Task: estimate the ML-r2SCAN shifted to the HSE06 gap result for IO(PO4) (space group C2/c).
Answer: real part of the refractive index for E ∥ c at 589 nm 2.25

Task: estimate the ML-r2SCAN result for Ca2La2O5 (space group P2_1/c).
Answer: density of states effective mass for electrons 1.57 m_e